Properties predicted by machine learning for real and hypothetical materials.

With ML-r²SCAN, we obtain for the (10-2) surface of SrTeO4 [P21/c] (from the bulk band edges) an ionization potential of 6.70 eV.
Calculations on a (001)-oriented surface of HfBr2Cl2 [Cmcm, no. 63] (from the bulk band edges) with ML-r²SCAN+rVV10 yield an ionization potential of 7.45 eV.
Calculations on a (10-12)-oriented surface of GaScO3 [P6_3/mmc, no. 194] (from the bulk band edges) with ML-r²SCAN yield an ionization potential of 7.44 eV.
With ML-r²SCAN, we obtain for a (010)-oriented surface of InGa3N4 [Pmc2_1, no. 26] (from the bulk band edges) an ionization potential of 5.67 eV.